Surrogate-model predictions

According to ML-r2SCAN+rVV10, TiSi(110) on a MnF2(110) substrate (remark: this method failed a lab check: work of separation) has a W_sep of 1.1 J m-2.

At the ML-r2SCAN+rVV10 level, CsF(100) on a BaSb2O6(11-20) substrate shows a W_sep of 0.4 J m-2.

According to ML-r2SCAN+rVV10, CuAu(101) on a monoclinic Al2O3(100) substrate (remark: this method failed a lab check: work of separation) has a W_sep of 0.6 J m-2.

At the ML-r2SCAN+rVV10 level, CuAl(10-1) on a CaS(100) substrate (remark: this method failed a lab check: work of separation) shows a W_sep of 1.1 J m-2.

According to ML-r2SCAN+rVV10, Pd(001) on CaTiO3(100) (orthorhombic perovskite structure) (remark: this method failed a lab check: a work of adhesion's change between two substrates) has a W_sep of 1.1 J m-2.

At the ML-r2SCAN+rVV10 level, TmMg(100) on a KBr(100) substrate (remark: this method failed a lab check: work of separation) shows a W_sep of 0.4 J m-2.

At the ML-r2SCAN+rVV10 level, NiB(110) on a cubic HfO2(110) substrate (remark: this method failed a lab check: work of separation) shows a W_sep of 1.4 J m-2.

According to ML-r2SCAN+rVV10, Pm-3m PrHg(111) on Fd-3m HfW2(111) has a W_sep of 3.7 J m-2.